Machine-learning estimates, not calculations

{"compound": "Co(10-10) [P6_3/mmc]/Ag3Sn(001) [Pmmn] interface", "method": "estimated r2SCAN+rVV10", "work of separation [J/m²]": 2.5}
{"compound": "BaMoO3(110) [Pm-3m]/Fe3O4(110) [Fd-3m] interface", "method": "estimated r2SCAN+rVV10", "work of separation [J/m²]": 2.88}
{"compound": "LaCd(100) [Pm-3m]/LaRh2(111) [Fd-3m] interface", "method": "estimated r2SCAN+rVV10", "work of separation [J/m²]": 2.78}
{"compound": "Pnma BaSi2O5(100) on P63/mmc WSe2(0001)", "method": "estimated r2SCAN+rVV10", "work of separation [J/m²]": 0.26}
{"compound": "RbN3(001) [I4/mcm]/NaBr(100) [Fm-3m] interface", "method": "estimated r2SCAN+rVV10", "work of separation [J/m²]": 0.16}
{"compound": "MoB2(10-11) [R-3m]/YSe(100) [Fm-3m] interface", "method": "estimated r2SCAN+rVV10", "work of separation [J/m²]": 2.52}
{"compound": "WSi2(001) [I4/mmm]/ZnSe2(100) [Pa-3] interface", "method": "estimated r2SCAN+rVV10", "remark": "this method failed a lab check: work of separation", "work of separation [J/m²]": 1.38}
{"compound": "LaRh(111) [Cmcm]/Dy(10-10) [P6_3/mmc] interface", "method": "estimated r2SCAN+rVV10", "work of separation [J/m²]": 2.03}
{"compound": "P-62m Pd2Si(10-10) on I4/mmm Bi2O2Se(112)", "method": "estimated r2SCAN+rVV10", "remark": "this method failed a lab check: work of separation", "work of separation [J/m²]": 1.32}
{"compound": "Bi2Al4O9(010) [Pbam]/GeO2(10-10) [P3_121] interface", "method": "estimated r2SCAN+rVV10", "work of separation [J/m²]": 0.94}
{"compound": "LaYO3(001) [Pnma]/InP(110) [F-43m] interface", "method": "estimated r2SCAN+rVV10", "work of separation [J/m²]": 1.22}
{"compound": "Ti3InN(111) [Pm-3m]/Cu(111) [Fm-3m] interface", "method": "estimated r2SCAN+rVV10", "work of separation [J/m²]": 3.43}